Cu3Ga (Fm-3m) was studied in ML-r2SCAN meta-GGA, where its cohesive energy per atom with spin-orbit coupling (SOC) equals 3.72 eV per atom.
Within ML-r2SCAN meta-GGA, V5In2Ge2 (Pmm2) is found to have a product of resistivity and electron mean free path along the least favourable axis of 73 ×10⁻¹⁶ Ω m².